Neither calculated nor measured, every value below is a machine-learned model's estimate of what the named method would find. Some random noise has been added.

For substitutional Br on the S site directly beside a single Co atom replacing Zn in ZnS (F-43m) (remark: all defects neutral), we find the ML-estimated HSE06 defect-pair binding energy to be 0.6 eV.
According to ML-estimated r2SCAN, the relaxed interfacial work of separation for a film of Cu(001) on MgF2(110) (rutile structure) with C at a coverage of 1/2 ML at the interface (remark: not checked against measurements) equals 0.1 J/m².
For a single O interstitial at the Si(111) face beneath a layer of Pt (fcc) (remark: an idealized interface), the segregation energy (energy change on moving the dopant from inside the semiconductor to its most stable interface site) expected from ML-estimated r2SCAN is -1.2 eV.
ML-estimated r2SCAN predicts the segregation energy (minimum dopant energy over interface sites minus its energy within the semiconductor) for the W_i defect at the interface of SiGe(001) with an overlayer of amorphous Hf0.9Si0.1O1.45N0.36 (remark: an idealized interface; a learned potential made the glass) to be about -2.89 eV.
As for the BeV complex in germanium with an extra Hf atom between lattice sites attached (remark: all defects neutral), the incremental interstitial binding energy with ML-estimated HSE06 comes out at about 3.6 eV.
Property: defect-pair binding energy (all species neutral, positive for attraction); system: the nearest-neighbour configuration of C substituting for N and Ga occupying one Al site in wurtzite AlN; ML-estimated HSE06 value: about 0.9 eV.
The table lists the ML-estimated r2SCAN segregation energy (final minus initial energy as the dopant leaves the semiconductor interior for the best interface site) for Sn substituting for Si at the interface of amorphous La0.6Sc0.4O1.5 on SiGe(001) (remark: an idealized interface; a learned potential made the glass) as about -0.2 eV.
We consider the 1NN complex of Fe substituting for Cd with the Ta-on-Cd substitution in CdTe, for which the ML-estimated HSE06 binding energy (energy released when two neutral defects form a neutral pair) is about 0.6 eV.
For the first-neighbour pair formed by the Al_Si substitutional defect and an extra N atom between lattice sites in Si (Fd-3m) (remark: all defects neutral), we find the ML-estimated HSE06 pairwise binding energy to be 1.51 eV.
Applied to a complex of an empty S lattice site and one Se atom in place of a host S atom at nearest-neighbour separation in monolayer WS2, ML-estimated HSE06 gives the pair stabilization energy (energy saved by combining two neutral defects into a neutral complex) as 1.0 eV.
In the ML-estimated r2SCAN description of ScPd2Ga (relaxed from COD 1523491) on Si(001) with a single Au interstitial at the interface (remark: an idealized interface), the segregation energy is -1.61 eV.
This section concerns the Au(111)-on-C40-type TaSi2(11-21) interface carrying B at an areal density of 13.0 nm^-2 (remark: not checked against measurements), whose film-substrate work of separation (including relaxation, with the impurity remaining on the surface where it is more stable) in ML-estimated r2SCAN is 1.2 J/m2.
What does ML-estimated r2SCAN+rVV10 give for the work of adhesion (energy per area to part the interface into relaxed surfaces, leaving the impurity where the energy is lower) of the Sn(100)/V-ended V2AlC(0001) (211 MAX structure) interface with S at a coverage of 1.08 ML (remark: this method has passed no lab check, and failed one on pairs that react)? about 0.6 J/m².
In the case of one Mo atom in an interstitial position immediately neighbouring an extra Pt atom between lattice sites in bixbyite Sc2O3, the pair binding energy (neutral charge states, negative if unbound) from ML-estimated HSE06 is about 1.14 eV.
